Surrogate-model predictions for known or invented materials:

Pt2Pd2Ni [P4/mmm, #123]; ML-DFT (r2SCAN); ħω_p 6.60 eV
Ag4AuPd3Ca2 [P-4m2, #115]; ML-DFT (r2SCAN); ħω_p 4.62 eV
MnSr2O3Br [P4/nmm, #129]; ML-r2SCAN+U; ħω_p 1.07 eV
Lu2GaCu15Rh8Au4 [P-1]; ML-DFT (r2SCAN); ħω_p 3.24 eV